Predictions of a model fitted to DFT for real and hypothetical materials.

ML-r2SCAN+U run on inverse weberite MnVF₅·2H₂O finished: electron effective mass = 13.0 electron masses
ML-r2SCAN+rVV10 run on Al₆In₃PbS₁₅ (P1, triclinic) finished: mean lattice thermal conductivity with one isotope of each element at 300 K by the Boltzmann equation in r2SCAN = 1.63 W/(m K)
ML-HSE06 + spin-orbit coupling run on In₀.₁₈₇₅Al₀.₈₁₂₅N/Al₀.₈₇₅Ga₀.₁₂₅N heterojunction, coherently strained to (0001)-oriented AlN (remark: this method failed a lab check) finished: hole barrier from the first layer into the second = 0.50 eV
ML-HSE06 + spin-orbit coupling run on AlAs/In₀.₈₇₅Ga₀.₁₂₅As₀.₁₂₅P₀.₈₇₅ heterojunction, coherently strained to (001)-oriented InAs (remark: this method failed a lab check) finished: hole barrier from the first layer into the second = -0.02 eV